Estimates, from a fitted model

Each compound, then its ML-estimated bandgap [electronvolts]
Sn0.83Ge0.17Se is 0.88
TiSn2Se0.2O3.8 is 1.41
Cs2Rb0.25K0.75BiCl6 is 3.29
monoclinic AsK3Se11V2 (Cc, no. 9) is 1.27
Be2GeSiP4 is 1.85
Si0.059Ge0.7871Al0.1389In0.015 is 0.73
Nb2CuPS10 is 1.49
I4/mmm Ba2ZnO2Cu2Se2 is 2.16